Surrogate-model predictions

According to ML-predicted r2SCAN+rVV10, P4/mmm Sr2Nb5O9(001) on a Pnma TiB(001) substrate has a work of separation of 3.5 J/m².
According to ML-predicted r2SCAN+rVV10, P-3m1 AgScSe2(0001) on a Cmcm BaZnOS(110) substrate has a work of separation of 1.13 J/m².
At the ML-predicted r2SCAN+rVV10 level, Fdd2 Y3Ge5(001) on a Pm-3m HfIr3(100) substrate shows a work of separation of 5.56 J/m².
At the ML-predicted r2SCAN+rVV10 level, P63/mmc Sr(0001) on a P-3m1 Ac2O3(0001) substrate (remark: this method failed a lab check: work of separation) shows a work of separation of 0.92 J/m².
At the ML-predicted r2SCAN+rVV10 level, Pa-3 ZnSe2(100) on C2/c GdNbO4(110) shows a work of separation of 0.44 J/m².
According to ML-predicted r2SCAN+rVV10, P-3m1 Ni2In3(01-11) on I-42d ZnSiAs2(110) (remark: this method failed a lab check: work of separation) has a work of separation of 1.28 J/m².
At the ML-predicted r2SCAN+rVV10 level, I4/m Nb5Te4(110) on a P6/mmm MgB2(10-10) substrate shows a work of separation of 1.58 J/m².
At the ML-predicted r2SCAN+rVV10 level, P63mc PbI2(0001) [4H polytype] on an I41/a BaMoO4(001) substrate shows a work of separation of 0.25 J/m².
At the ML-predicted r2SCAN+rVV10 level, the AgMg(110)/NiSi(210) (MnP type) interface (remark: this method has passed no lab check, and failed one on pairs that react) shows a work of separation of 2.43 J/m².
At the ML-predicted r2SCAN+rVV10 level, P63/mmc Nb2GaC(0001) on P21/c LaVO4(010) (remark: this method failed a lab check: work of separation) shows a work of separation of 2.07 J/m².
At the ML-predicted r2SCAN+rVV10 level, C2/m TaSb2(001) on a Fm-3m NbN(100) substrate shows a work of separation of 2.22 J/m².
According to ML-predicted r2SCAN+rVV10, Im-3m K(110) on Fm-3m YH2(110) has a work of separation of 0.61 J/m².
According to ML-predicted r2SCAN+rVV10, Imm2 Cu2SnTe3(010) on I-42m Cu2ZnSiTe4(103) (remark: this method failed a lab check: work of separation) has a work of separation of 0.33 J/m².
According to ML-predicted r2SCAN+rVV10, I41/amd WB(112) on a Pm-3m TiTc(100) substrate has a work of separation of 5.88 J/m².
According to ML-predicted r2SCAN+rVV10, Fm-3m Co2MnAl(110) on a Pm-3m PbTiO3(100) substrate (remark: this method failed a lab check: work of separation) has a work of separation of 2.11 J/m².
According to ML-predicted r2SCAN+rVV10, Pm-3m YMg(100) on a P42/nmc HfO2(001) substrate (remark: this method failed a lab check: work of separation) has a work of separation of 1.92 J/m².
At the ML-predicted r2SCAN+rVV10 level, the Be(0001)/Re-terminated ReB2(0001) (rhenium diboride type) interface (remark: this method has passed no lab check, and failed one on pairs that react) shows a work of separation of 4.99 J/m².
At the ML-predicted r2SCAN+rVV10 level, Pm-3m KMgF3(110) on a Pnma NdRhO3(100) substrate shows a work of separation of 1.89 J/m².
At the ML-predicted r2SCAN+rVV10 level, I4/m Ti5Te4(110) on a P42/mnm V8N(110) substrate shows a work of separation of 2.38 J/m².
At the ML-predicted r2SCAN+rVV10 level, Pm-3m CsAu(110) on a Pnma LaYO3(100) substrate shows a work of separation of 0.77 J/m².
At the ML-predicted r2SCAN+rVV10 level, I4/mmm Pt2Si(100) on a Pbca PdSe2(001) substrate (remark: this method failed a lab check: work of separation) shows a work of separation of 1.06 J/m².
According to ML-predicted r2SCAN+rVV10, Pm-3m TmTl(100) on P6/mmm AlB2(10-11) has a work of separation of 2.79 J/m².
At the ML-predicted r2SCAN+rVV10 level, Pnma SrNbO3(100) on Pm-3m YPt3(100) shows a work of separation of 3.35 J/m².
According to ML-predicted r2SCAN+rVV10, Pm-3n Mo3Si(100) on a Pnma NiSi(001) substrate has a work of separation of 4.38 J/m².
At the ML-predicted r2SCAN+rVV10 level, Fm-3m Ac(110) on I-42d ZnSnP2(110) (remark: this method failed a lab check: work of separation) shows a work of separation of 2.3 J/m².
According to ML-predicted r2SCAN+rVV10, Pnma Cr3C2(001) on a Fm-3m SnF3(100) substrate (remark: this method failed a lab check: work of separation) has a work of separation of 1.11 J/m².
According to ML-predicted r2SCAN+rVV10, P6/mmm ThIr5(11-21) on a Fm-3m RbBr(110) substrate (remark: this method failed a lab check: work of separation) has a work of separation of 0.71 J/m².
According to ML-predicted r2SCAN+rVV10, P63mc GaN(11-20) on a Pnma NaMgF3(101) substrate has a work of separation of 1.52 J/m².
At the ML-predicted r2SCAN+rVV10 level, F-43m SiC(110) on a Fddd Sc2Se3(001) substrate shows a work of separation of 0.96 J/m².
According to ML-predicted r2SCAN+rVV10, Pm-3m YbPd(110) on I41md TaP(001) has a work of separation of 3.12 J/m².
At the ML-predicted r2SCAN+rVV10 level, P-3m1 La2O2S(0001) on an Immm CsO(011) substrate shows a work of separation of 0.18 J/m².
At the ML-predicted r2SCAN+rVV10 level, Fm-3m Rb2PbCl6(100) on a Fm-3m NdN(100) substrate shows a work of separation of 1.12 J/m².